Crystal, Symmetry, Functional, Remark, Result
monolayer MoTe2 on Hf(10-10), -, ML-r2SCAN+rVV10 with HSE06 band edges, this method failed a lab check, barrier height Φ_Bn 0.73 eV
Pnma barium bromide (001) on a Fm-3m calcium oxide (100) substrate, -, ML-r2SCAN+rVV10, this method failed a lab check, ideal work of separation (W_sep) 0.42 J/m2
TiRh2Zn, Fm-3m, ML-r²SCAN, -, bulk modulus K 216 GPa
Zr5Cu4Zn(001) slab, P4/mmm, ML-RPBE, -, RPBE adsorption energy of H -0.61 eV
"β-Al0.25In0.5Ga1.25O3/β-(Al0.75Ga0.25)2O3 heterojunction, coherently strained to (001)-oriented β-Al0.75Ga1.25O3", -, an ML model of a dielectric-dependent hybrid + spin-orbit coupling, this method failed a lab check, band offset VBM(first layer) − VBM(second layer) 0.58 eV
CuSi2O5, Pmc2_1, ML-HSE06, -, estimated band gap 4.41 eV
Ba2SeS, R-3m, ML-HSE06, -, high-frequency dielectric constant ε_∞ 4.50
NbLu gate electrode on a-Al2O3, -, ML-r²SCAN, a learned potential made the glass, rigid work of separation 3.61 J/m2